{"compound": "Zr24SbO47", "space_group": "P1", "method": "ML-r2SCAN meta-GGA", "bulk modulus [GPa]": 184}